# Properties predicted by machine learning for materials that may not exist (not calculations)

CdCu8 (space group P4/mmm) was studied in ML-r2SCAN, where its C44 equals 76 GPa. Within ML-r2SCAN, Ag2PrGe2 (space group Amm2) is found to have a C44 of 49 GPa.